crystal	symmetry	method	minimum unscreened plasma energy over polarizations [eV]
Sc₂Nb₃Bi₂Ir₂	Pmm2	ML-DFT-r2SCAN	1.57
ScIrGeN	P4/nmm	ML-DFT-r2SCAN	3.07